Compound  Method  Remark  Estimated Tauc gap [eV]
amorphous Si6As17Te64S13 (at.%)  ML-r2SCAN with HSE06's shift  a learned potential made the glass; this method failed a lab check  0.70
amorphous Si0.64B0.36O0.56N0.84  ML-r2SCAN with HSE06's shift  a learned potential made the glass; this method failed a lab check  4.81
amorphous (La2O3)0.379(TeO2)0.455(BaO)0.166  ML-r2SCAN with HSE06's shift  a learned potential made the glass; this method failed a lab check  3.81
amorphous Ag19Zn17As49Te15 (at.%)  ML-r2SCAN with HSE06's shift  a learned potential made the glass; this method failed a lab check  0.56
amorphous (Al2O3)0.496(GeO2)0.374(B2O3)0.13  ML-r2SCAN with HSE06's shift  a learned potential made the glass; this method failed a lab check  4.96
amorphous (SiO2)0.61(CaO)0.19(ZrO2)0.2  ML-r2SCAN with HSE06's shift  a learned potential made the glass; this method failed a lab check  5.89
amorphous Si80Zn15W5 oxide  ML-r2SCAN with HSE06's shift  a learned potential made the glass; this method failed a lab check  5.27
amorphous HfO2–TiO2–SiO2 (54 mol% HfO2, 40 mol% TiO2, 6 mol% SiO2)  ML-r2SCAN with HSE06's shift  a learned potential made the glass; this method failed a lab check  4.26
amorphous Al58Zr32Ti10 oxide  ML-r2SCAN with HSE06's shift  a learned potential made the glass; this method failed a lab check  4.45
amorphous (SrO)0.659(Al2O3)0.136(ZrO2)0.205  ML-r2SCAN with HSE06's shift  a learned potential made the glass; this method failed a lab check  4.97
amorphous Ni96Zr4 oxynitride with 6% N  ML-r2SCAN with HSE06's shift  a learned potential made the glass; this method failed a lab check  3.71
amorphous Ti50Al36Hf14 oxide  ML-r2SCAN with HSE06's shift  a learned potential made the glass; this method failed a lab check  4.19
amorphous Si23As24Ga10Se43  ML-r2SCAN with HSE06's shift  a learned potential made the glass; this method failed a lab check  1.71
amorphous Si0.65Al0.35O1.69N0.09  ML-r2SCAN with HSE06's shift  a learned potential made the glass; this method failed a lab check  6.31
amorphous (HfO2)0.763(Al2O3)0.116(La2O3)0.04(ZrO2)0.081  ML-r2SCAN with HSE06's shift  a learned potential made the glass; this method failed a lab check  5.52
amorphous In54Te25Se21 (at.%)  ML-r2SCAN with HSE06's shift  a learned potential made the glass; this method failed a lab check  0.51